Rough figures, taken from calculations and perturbed at random

According to approximate r²SCAN, Zr diffusing interstitially in MgO (Fm-3m, no. 225) (rock-salt, charge state +4) (remark: 1 of the search's elastic bands or relaxations gave no result, which could hide a lower path; r2SCAN's barrier changed by -0.43 eV from the smaller supercell to the larger, so it may not be converged in the cell's size) has a three-dimensional migration energy of 4.09 eV.

According to approximate HSE06, a Ta_Sn-Ga_Sn pair in cassiterite (SnO2) has a binding energy for Ga_Sn^{-1} + Ta_Sn^{+1} ⇌ (Ga_Sn-Ta_Sn)^{0} (positive means attraction) of 0.73 eV.

According to approximate r²SCAN, As diffusing interstitially in LiTaO3 (R3c, no. 161) (rhombohedral, charge state +3) has a three-dimensional migration energy of 2.85 eV.

According to approximate HSE06, Zr on Al's site next to Zr on Al's site in α-Al2O3 (R-3c) has a binding energy for Zr_Al^{0} + Zr_Al^{+1} ⇌ (Zr_Al-Zr_Al)^{+1} (positive means attraction) of 0.6 eV.